Estimates for ideal, clean interfaces

According to estimated r²SCAN+rVV10, ScNi₂ (110)/Cu₂HgSiTe₄ (110) (remark: this method failed a lab check: work of separation) has a work of interfacial separation of 2.46 J m⁻².
According to estimated r²SCAN+rVV10, Ti₅Si₄ (101)/Mo₃Ga (100) has a work of interfacial separation of 4.41 J m⁻².
At the estimated r²SCAN+rVV10 level, LaSeF (101̄4)/Ba₃In₂O₆ (001) shows a work of interfacial separation of 0.98 J m⁻².
According to estimated r²SCAN+rVV10, Mo₃Ge (100)/V₃S (110) has a work of interfacial separation of 3.69 J m⁻².
At the estimated r²SCAN+rVV10 level, Ti₃SiC₂ (0001)/CaPtO₃ (110) (remark: this method failed a lab check: work of separation) shows a work of interfacial separation of 7.3 J m⁻².
According to estimated r²SCAN+rVV10, Fm-3m CaF2(111) on I4/mcm CsN3(100) has a work of interfacial separation of 0.37 J m⁻².
According to estimated r²SCAN+rVV10, AlTi₄N₃ (0001)/TbHg (111) has a work of interfacial separation of 3.13 J m⁻².
According to estimated r²SCAN+rVV10, La (001) on a B-type pentoxide-structured Nb₂O₅ (110) substrate (remark: this method failed a lab check: a work of adhesion's change between two substrates) has a work of separation (WoS) of 2.66 J m⁻².
According to estimated r²SCAN+rVV10, TiAl₃ (101)/BaAg₂ (011) has a work of interfacial separation of 1.83 J m⁻².
According to estimated r²SCAN+rVV10, P42/mnm IrO2(100) on Cmcm Pd3S(001) has a work of interfacial separation of 2.16 J m⁻².
According to estimated r²SCAN+rVV10, Fm-3m TiN(100) on P-3m1 Ag2F(01-11) has a work of interfacial separation of 2.02 J m⁻².
At the estimated r²SCAN+rVV10 level, P6/mmm LaZn5(11-21) on Pnma Fe3C(010) shows a work of interfacial separation of 3.27 J m⁻².
At the estimated r²SCAN+rVV10 level, NbSe₂ (0001)/RbMnF₃ (100) (remark: this method failed a lab check: work of separation) shows a work of interfacial separation of 0.39 J m⁻².
According to estimated r²SCAN+rVV10, NiSb₂ (101)/MnTe (101̄0) (remark: this method failed a lab check: work of separation) has a work of interfacial separation of 0.69 J m⁻².
According to estimated r²SCAN+rVV10, cubic HfO₂ (110)/ScAlN₂ (110) [wurtzite (10-10)] has a work of interfacial separation of 2.43 J m⁻².
According to estimated r²SCAN+rVV10, TaNi₃ (010)/MgB₄ (101) (remark: this method failed a lab check: work of separation) has a work of interfacial separation of 4.08 J m⁻².
According to estimated r²SCAN+rVV10, TbMg (100)/ThIr₅ (101̄0) has a work of interfacial separation of 4.14 J m⁻².
According to estimated r²SCAN+rVV10, Sr₂NI (0001)/OsP₂ (010) has a work of interfacial separation of 0.42 J m⁻².
According to estimated r²SCAN+rVV10, SrPd₅ (0001)/PrH₂ (110) has a work of interfacial separation of 2.89 J m⁻².
According to estimated r²SCAN+rVV10, NiSb (101̄0)/ZrRu (110) has a work of interfacial separation of 2.68 J m⁻².
According to estimated r²SCAN+rVV10, MoP (101̄1)/AlF₃ (0001) (remark: this method failed a lab check: work of separation) has a work of interfacial separation of 0.59 J m⁻².
According to estimated r²SCAN+rVV10, SrHg (110)/HfTe₂ (0001) has a work of interfacial separation of 0.95 J m⁻².
According to estimated r²SCAN+rVV10, P-6m2 MoP(10-10) on Pa-3 PdSb2(111) has a work of interfacial separation of 2.1 J m⁻².
At the estimated r²SCAN+rVV10 level, TaP (103)/SiO₂ (100) [I4̄2d] (remark: this method failed a lab check: work of separation) shows a work of interfacial separation of 1.73 J m⁻².
According to estimated r²SCAN+rVV10, I4/mcm W5Si3(101) on P-3m1 Ta2C(01-11) has a work of interfacial separation of 4.68 J m⁻².
According to estimated r²SCAN+rVV10, Fm-3m Pb(100) on C2/m CoGe(100) has a work of interfacial separation of 1.56 J m⁻².
At the estimated r²SCAN+rVV10 level, ScPO₄ (110)/CuCrO₂ (11̄02) shows a work of interfacial separation of 0.98 J m⁻².
At the estimated r²SCAN+rVV10 level, I4/mmm HfH2(112) on Fm-3m LuN(100) (remark: this method failed a lab check: work of separation) shows a work of interfacial separation of 2.25 J m⁻².
At the estimated r²SCAN+rVV10 level, LaPd₃ (111)/PtCoO₂ (0001) shows a work of interfacial separation of 4.42 J m⁻².
According to estimated r²SCAN+rVV10, Hf₃Ge₂ (100)/Nb₃Al₂C (100) has a work of interfacial separation of 4.67 J m⁻².
According to estimated r²SCAN+rVV10, RhSi (111)/InVO₄ (010) (remark: this method failed a lab check: work of separation) has a work of interfacial separation of 1.61 J m⁻².
At the estimated r²SCAN+rVV10 level, Hf₃AlN (010)/Hf₅Ge₃ (101̄0) shows a work of interfacial separation of 4.13 J m⁻².